Values estimated by a neural network for known or invented materials

Formula & Symmetry & System & Functional & Remark & Result \\
\hline
Ir17Ru31As16 & I-43m & - & ML-r2SCAN & - & bulk elastic modulus 271 GPa \\
MnVS4 & P2/m & - & ML-HSE06 & - & estimated band-gap energy 0.00 eV \\
RbNbOBr4 & C2 & - & ML-r2SCAN+rVV10 & - & hole eff. mass 2.36 m_0 \\
Mg2Au/Ge(001) contact & - & - & ML-r2SCAN & - & γ_int 0.70 J/m2 \\
In5SiSb3Te & C2221 & - & ML-HSE06 & - & estimated band-gap energy 0.59 eV \\
Al(001) on MoSi2(001) (molybdenum disilicide structure) & - & - & ML-r2SCAN+rVV10 & this method failed a lab check & interfacial cleavage energy 2.47 J/m2 \\
Pd6In5V & Cmmm & - & ML-r2SCAN & - & formation energy per atom -0.49 eV per atom \\
SrFeCr2S8 & C2/m & - & ML-r2SCAN+U & without LO-TO splitting & highest-frequency Γ mode without LO–TO splitting 472 cm^-1 \\
SbCl (2L) & - & - & ML-r2SCAN+rVV10 & this method failed a lab check & reversible work of separation per unit interface area 0.251 J/m2 \\
Ba3Au2P4 & C2/m & - & ML-r2SCAN+rVV10 & - & estimated band-gap energy 0.00 eV \\
LiAlGe2Si & Cm & - & ML-r2SCAN+rVV10 & - & formation energy per atom -0.14 eV per atom \\
LiVMoO6 & Cm & - & ML-r2SCAN & - & hole eff. mass 4.5 m_0 \\
AlSiS3 & R-3 & temperature: 300 & ML-r2SCAN+rVV10 & - & Tr(κL)/3 of the isotopically pure material at 300 K (BTE, r2SCAN functional) 14.0 W/mK \\
Ti2PS2 (2L) & - & - & ML-r2SCAN+rVV10 & this method failed a lab check & reversible work of separation per unit interface area 0.371 J/m2 \\
Al alloyed with In (T = 750 K) & - & - & ML-r2SCAN & - & GB segregation free energy -0.50 eV \\
RbAlNb2O7 & P-1 & at 300 K & ML-r2SCAN & - & κ_lat without phonon-isotope scattering 2.22 W/mK \\
DyTaN2S & P3m1 & - & ML-r2SCAN and HSE06 & - & static εr 30.6 \\
MgNb12Al2Cr10SbPd2 & Pbcm & - & ML-r2SCAN & - & estimated band-gap energy 0.00 eV \\
ScIn3/6H-SiC(0001) contact & - & - & ML-r2SCAN with HSE06 band edges & this method failed a lab check & n-type barrier height 0.97 eV \\
Hf56Ir40Pt4 glass & - & - & ML-r2SCAN & a learned potential made the glass; the modulus is about 15% above a fully relaxed glass's & Young's modulus (Y) 122 GPa \\
La2O3-SiO2-MgO glass (molar ratio 37:38.4:24.7) & - & - & ML-r2SCAN & a learned potential made the glass & per-atom formation energy -3.40 eV per atom \\
Ca14Cd3H2O18 & P-1 & - & ML-HSE06+D3 & - & estimated band-gap energy 4.53 eV \\
Ba3SiO & Pnma & N-on-O substitution (N_O) & ML-r2SCAN with HSE06 band edges & further charges may be stable & trap level Et − Ev (1+/0) 0.11 eV \\
amorphous Hf84Al16 oxynitride with 18% N & - & - & ML-r2SCAN+rVV10 & a learned potential made the glass & energy of formation ΔEf -3.27 eV per atom \\
Al2O3-SiO2-La2O3 glass (molar ratio 54.4:40:5.6) & - & - & ML-r2SCAN & a learned potential made the glass & estimated bandgap with tail states 4.24 eV \\
Sn(100)/Ti-terminated 312 MAX-type Ti3AlC2(0001) stack & - & - & ML-r2SCAN+rVV10 & this method failed a lab check & interfacial cleavage energy 3.36 J/m2 \\
R-3c Ga2O3(01-12) on Pnma Sr2Sn(100) & - & - & ML-r2SCAN+rVV10 & this method failed a lab check & work of separation (WoS) 1.62 J/m2 \\
La on a-Al2O3, interfacial oxygen 2 nm⁻² & - & - & ML-r2SCAN & a learned potential made the glass & work per unit area to separate the interface without relaxation 3.31 J/m2 \\
Ca2ZnAsP & Cmc21 & for T = 300 K & ML-r2SCAN & - & κ_lat without phonon-isotope scattering 2.73 W/mK \\
GdY3AsP3O16 & R-3 & - & ML-r2SCAN & - & average electron effective mass 18.2 m_0 \\
NaCa3As & Cm & - & ML-r2SCAN & - & bulk elastic modulus 18.0 GPa \\
Sr3Ga2Ge4 & Pnma & - & ML-GW (G₀W₀@r2SCAN) & - & estimated band-gap energy 0.73 eV \\